Estimated by a model fitted to DFT

| Formula | Space group | Case | Method | Result |
|---|---|---|---|---|
| monoclinic HfO2 | P21/c | interstitial Cu paired with a Cu atom at an interstitial site | ML-HSE06 | binding energy (positive if they attract) (Fermi level at the host's own trapped hole's level) -1.6 eV |
| hexagonal La2O3 | P-3m1 | substitutional B on the La site with the O_i defect as its nearest neighbour | surrogate HSE06 | charge-neutral pair binding energy 0.09 eV |